Estimated by a model fitted to DFT

When rhombohedral Ni$_{3}$C (11-23) deposited on body-centered tetragonal In (110) is calculated with ML-predicted r2SCAN+rVV10, the ideal work of separation (W$_{sep}$) is 2.58 J/m2.
When C54-structured TiSi$_{2}$ (001) covered by Ce (001) is calculated with ML-predicted r2SCAN+rVV10 (remark: this method has passed no lab check, and failed one on pairs that react), the separation work is 2.59 J/m2.
We ran ML-predicted r2SCAN+rVV10 on P21/m NbSe3(001) on Pm-3m CsPbF3(100) (remark: this method failed a lab check: work of separation) and found that its ideal work of separation (W$_{sep}$) is 0.37 J/m2.
We ran ML-predicted r2SCAN+rVV10 on orthorhombic AlInN$_{2}$ (100) [wurtzite (11-20)] deposited on monoclinic BiO$_{2}$ (100) and found that its ideal work of separation (W$_{sep}$) is 1.51 J/m2.
We ran ML-predicted r2SCAN+rVV10 on face-centered cubic Ag (110) deposited on orthorhombic Ca$_{2}$SnO$_{4}$ (010) (remark: this method failed a lab check: work of separation) and found that its ideal work of separation (W$_{sep}$) is 1.11 J/m2.
When pyrochlore Bi$_{2}$Ru$_{2}$O$_{7}$ (100) deposited on cubic LaSb (100) is calculated with ML-predicted r2SCAN+rVV10, the ideal work of separation (W$_{sep}$) is 1.7 J/m2.
When I41/amd Mo2N(101) on P-6m2 GaSe(0001) is calculated with ML-predicted r2SCAN+rVV10 (remark: this method failed a lab check: work of separation), the ideal work of separation (W$_{sep}$) is 1.34 J/m2.
We ran ML-predicted r2SCAN+rVV10 on bcc Li (110) deposited on trigonal IrGe$_{4}$ (10-10) and found that its ideal work of separation (W$_{sep}$) is 2.16 J/m2.
We ran ML-predicted r2SCAN+rVV10 on hexagonal La (0001) deposited on δ-Ni$_{2}$Si (001) and found that its ideal work of separation (W$_{sep}$) is 3.35 J/m2.
We ran ML-predicted r2SCAN+rVV10 on hexagonal Ru (0001) deposited on hexagonal Zn (0001) and found that its ideal work of separation (W$_{sep}$) is 3.67 J/m2.
When P6/mmm YCu5(10-10) on P63/mmc Cd(0001) is calculated with ML-predicted r2SCAN+rVV10, the ideal work of separation (W$_{sep}$) is 1.83 J/m2.
We ran ML-predicted r2SCAN+rVV10 on Pmmn Cu3Sn(021) on P-3m1 ZrS2(0001) (remark: this method failed a lab check: work of separation) and found that its ideal work of separation (W$_{sep}$) is 0.62 J/m2.
When hexagonal Pd$_{2}$Si (0001) deposited on cubic LaPt$_{2}$ (111) is calculated with ML-predicted r2SCAN+rVV10, the ideal work of separation (W$_{sep}$) is 2.91 J/m2.
When cubic ScB$_{12}$ (110) deposited on cubic In$_{2}$O$_{3}$ (110) is calculated with ML-predicted r2SCAN+rVV10 (remark: this method failed a lab check: work of separation), the ideal work of separation (W$_{sep}$) is 3.17 J/m2.
We ran ML-predicted r2SCAN+rVV10 on I4/mcm Co2B(110) on P63/mmc Tc(10-10) and found that its ideal work of separation (W$_{sep}$) is 5.01 J/m2.
When cubic Laves phase ScNi$_{2}$ (110) deposited on cubic Ca$_{3}$BiN (100) is calculated with ML-predicted r2SCAN+rVV10 (remark: this method failed a lab check: work of separation), the ideal work of separation (W$_{sep}$) is 1.84 J/m2.
We ran ML-predicted r2SCAN+rVV10 on rhombohedral NdAlO$_{3}$ (10-11) deposited on α-GaGeTe (0001) and found that its ideal work of separation (W$_{sep}$) is 0.33 J/m2.
When hexagonal Nb$_{4}$AlC$_{3}$ (0001) deposited on monoclinic Co$_{2}$Al$_{9}$ (101) is calculated with ML-predicted r2SCAN+rVV10, the ideal work of separation (W$_{sep}$) is 4.17 J/m2.
We ran ML-predicted r2SCAN+rVV10 on hexagonal Ho (10-10) deposited on trigonal MgBr$_{2}$ (0001) (remark: this method failed a lab check: work of separation) and found that its ideal work of separation (W$_{sep}$) is 0.39 J/m2.
We ran ML-predicted r2SCAN+rVV10 on hexagonal Ru (10-11) deposited on β-WP$_{2}$ (010) and found that its ideal work of separation (W$_{sep}$) is 4 J/m2.
We ran ML-predicted r2SCAN+rVV10 on cubic CoAl (110) deposited on cubic AlP (110) (remark: this method failed a lab check: work of separation) and found that its ideal work of separation (W$_{sep}$) is 2.17 J/m2.
We ran ML-predicted r2SCAN+rVV10 on B2 YAg (110) deposited on orthorhombic Sc$_{2}$S$_{3}$ (001) (remark: this method failed a lab check: work of separation) and found that its ideal work of separation (W$_{sep}$) is 1.89 J/m2.
We ran ML-predicted r2SCAN+rVV10 on fcc Pt (100) deposited on orthorhombic Sc$_{2}$Se$_{3}$ (001) (remark: this method failed a lab check: work of separation) and found that its ideal work of separation (W$_{sep}$) is 1.82 J/m2.
We ran ML-predicted r2SCAN+rVV10 on P63/mmc NiSb(10-11) on P63/mmc Sm(0001) and found that its ideal work of separation (W$_{sep}$) is 3.04 J/m2.